## Mg2GeO4(110) with a LaCuO3(11-20) overlayer
ML-r²SCAN+rVV10 results
remark: this method failed a lab check
work per unit area to separate the interface into two free surfaces: 2.99 J/m²

## Zn2SnO4(010) [spinel (110)] with a ScPtSb(110) overlayer
ML-r²SCAN+rVV10 results
remark: this method failed a lab check
work per unit area to separate the interface into two free surfaces: 2.42 J/m²